Estimates for ideal, clean interfaces

formula, theory, remark, W_sep [J/m2]
TiGe2(111) deposited on InTe(111), estimated r²SCAN+rVV10, -, 1
AlB2(0001) deposited on AlAs(111)B, estimated r²SCAN+rVV10, this method failed a lab check: work of separation, 1.4